Machine-learning estimates, not calculations

[ML-estimated r2SCAN+rVV10] Fm-3m ScAs(100) on C2/m CoGe(001): work per unit area to separate the interface into two free surfaces = 2.54 J/m^2
[ML-estimated r2SCAN+rVV10] film of cubic PtAl (111) on tetragonal TaAs (001): work per unit area to separate the interface into two free surfaces = 4.43 J/m^2
[ML-estimated r2SCAN+rVV10] film of fcc Al (111) on cubic Rb2TeCl6 (110) (remark: this method failed a lab check: work of separation): work per unit area to separate the interface into two free surfaces = 0.27 J/m^2
[ML-estimated r2SCAN+rVV10] film of C40 NbGe2 (10-10) on trigonal ZrTe2 (0001): work per unit area to separate the interface into two free surfaces = 1.07 J/m^2
[ML-estimated r2SCAN+rVV10] film of orthorhombic SrRuO3 (100) on orthorhombic Pd2B (010): work per unit area to separate the interface into two free surfaces = 2.27 J/m^2
[ML-estimated r2SCAN+rVV10] film of cubic Ir (110) on rhombohedral AlF3 (10-14) (remark: this method failed a lab check: work of separation): work per unit area to separate the interface into two free surfaces = 0.75 J/m^2
[ML-estimated r2SCAN+rVV10] film of orthorhombic RuB2 (100) on AlB2-type YSi2 (11-20): work per unit area to separate the interface into two free surfaces = 2.4 J/m^2
[ML-estimated r2SCAN+rVV10] film of orthorhombic YSi (111) on rhombohedral KLaS2 (0001) (remark: this method failed a lab check: work of separation): work per unit area to separate the interface into two free surfaces = 0.24 J/m^2